crystal	theory	intergranular segregation free energy [eV]
Sn in the Ag matrix (T = 450 K)	ML-r²SCAN	-0.2